ML-r2SCAN meta-GGA predicts that PdRhAgSi2 (I-4m2) has a single-crystal elastic constant C13 of 133 GPa.

ML-r2SCAN meta-GGA predicts that the uranium nickel lead selenide U4Ni2PbSe12 (R-3m, rhombohedral) has a largest phonon band gap of 11 cm⁻¹.

ML-r2SCAN+rVV10 gives the rock salt-structured HfN(110)/Pb(111) interface (remark: this method failed a lab check) a work of adhesion W_ad (at most 2γ_metal) of 0.93 J m⁻².

ML-r2SCAN meta-GGA gives the Fe-Au compound FeAu7 (I4/mmm, tetragonal) a FM stabilisation energy against the most favourable competing order of -26 meV per magnetic atom.

ML-r2SCAN meta-GGA gives Y5Zr10Ni3Rh2 (Pmmm) a R(650 nm) of 57.7 %.

ML-r2SCAN meta-GGA gives the bismuth germanide Bi3Ge (Pm-3m, cubic) an estimated energy gap including spin-orbit interaction of 0.00 eV.

ML-r2SCAN shifted to the HSE06 gap predicts that the francium beryllium fluoride Fr2BeF4 (Pnma, orthorhombic) has a direct-transition absorption onset at α = 1 × 10⁴ cm⁻¹ of 8.63 eV.

ML-r2SCAN+SOC predicts that K2Ba4Ce2RhF21 (Cmcm, orthorhombic) has an energy separation of the spin-split conduction bands of 0.0 meV.

ML-r2SCAN meta-GGA gives the gold bismuth fluoride AuBiF6 (P-1, triclinic) a density of states effective mass for electrons of 7.7 m0.

ML-r2SCAN meta-GGA predicts that Fe31O48 (R3) has a bandwidth of the spin-wave dispersion of 187 meV.

ML-r2SCAN+U gives Cs5MnRe3O16 (P-1) a single-crystal elastic constant C66 of 9.3 GPa.

ML-r2SCAN meta-GGA gives Pd2CdTl (Fm-3m) an absorptive part of the interband relative permittivity at 1.25 eV of 2.28.

ML-r2SCAN with HSE06 band edges predicts that Al(Zr) in titanium zirconium oxide TiZr3O8 (I-42m, tetragonal) (defect formation energy minimized over growth conditions) (remark: further charges may be stable) has a formation energy E_f of the defect with charge 0 for a Fermi level at the top of the valence band of 2.19 eV.

ML-r2SCAN meta-GGA predicts that NbMn2Ga (P4/mmm) has an ε_1 at 633 nm of 5.0.

ML-r2SCAN+U gives the rhenium lead fluoride RePbF6 (P-1, triclinic) a d ln μ/d ln V of the magnetic moment μ of -0.01.

ML-r2SCAN meta-GGA gives the Ca-Pd-Co compound CaPdCo2 (R-3m, rhombohedral) an opaque-surface solar absorptance α_sol of 42.5 %.

ML-r2SCAN+U gives the manganese nickel fluoride MnNiF4 (I4_1md, tetragonal) (temperature: 300 K) a lattice thermal diffusivity α_L of 2.64 mm²/s.

ML-r2SCAN+rVV10 with HSE06 band edges gives cubic AlAs(111)A on trigonal CaCd2P2(0001) a CBO (AlAs − CaCd2P2) of 0.16 eV.

ML-r2SCAN meta-GGA gives the Mg-Pd-Ag compound Mg8PdAg2 (Cmm2, orthorhombic) a mean sound speed of 2.83 km/s.

ML-r2SCAN+rVV10 gives the mercury zinc telluride Hg2ZnTe3 (Cmc2_1, orthorhombic) (temperature: 300 K) a four-phonon scattering as a percentage of all scattering of heat-carrying phonons of 35.2.

ML-r2SCAN meta-GGA predicts that La3Y24TmRuRh2 (Cmmm, orthorhombic) has an A_U of 0.40.

ML-r2SCAN meta-GGA predicts that KRbPrTaO5 (P4/nmm, tetragonal) has an integrated intensity of the strongest infrared absorption band of 2240 km/mol.

ML-r2SCAN meta-GGA gives Zr14Al7W2Se7N3 (R-3m, rhombohedral) a longitudinal elastic wave velocity (v_l) of 5.84 km/s.

ML-r2SCAN meta-GGA gives Li2SrMg(PO4)2 (C2/c) a double refraction of 0.017.

ML-r2SCAN+U gives the lanthanum manganese oxide La2Mn2O7 (Fd-3m, cubic) a vibrational contribution to the free energy at 1000 K of -224 meV atom⁻¹.

ML-r2SCAN meta-GGA predicts that the calcium lanthanum gallium oxide CaLaGaO4 (Pnma, orthorhombic) has a conduction-band polaron mass of 0.69 m0.

ML-r2SCAN meta-GGA gives the Ca-Zn-Au compound Ca4ZnAu (Cm, monoclinic) an avg. Im ε_inter for λ from 800 to 2500 nm of 34.7.

ML-r2SCAN meta-GGA predicts that the Ba-Pt-Ag compound Ba2PtAg3 (Fmmm, orthorhombic) has a density of states at the Fermi level with spin-orbit coupling of 0.362 per eV per atom.

ML-r2SCAN meta-GGA gives CaMg13Zn4Fe3 (I-4) a mean sound speed of 3.30 km/s.

ML-r2SCAN meta-GGA predicts that the Mn-Ir-Au compound Mn3Ir2Au3 (Immm, orthorhombic) has a speed of sound (transverse waves) of 1.95 km/s.

ML-r2SCAN+rVV10 and r2SCAN predicts that the rubidium strontium thorium oxide Rb2SrThO4 (P2/m, monoclinic) has an electron Fröhlich parameter α_e of 2.88.

ML-r2SCAN meta-GGA gives Na4Li4TlV7F48 (Cm, monoclinic) a largest atomic magnetic moment of 0.54 μ_B.